| formula | theory | remark | E-modulus [GPa] |
|---|---|---|---|
| Ga–In–Ge–O glass (17.6 at.% Ga, 12.3 at.% In, 8.4 at.% Ge and 61.7 at.% O) | ML-r2SCAN+rVV10 | a learned potential made the glass | 102 |
| Ga–Hf–O glass (32.6 at.% Ga, 6.2 at.% Hf and 61.2 at.% O) | ML-r2SCAN+rVV10 | a learned potential made the glass | 121 |
| NiTiB glass (atomic ratio Ni:Ti:B = 51:7:42) | ML-r²SCAN | a learned potential made the glass; the modulus is about 15% above a fully relaxed glass's | 187 |
| amorphous Ge34As18Te26Se22 | ML-r2SCAN+rVV10 | a learned potential made the glass | 25 |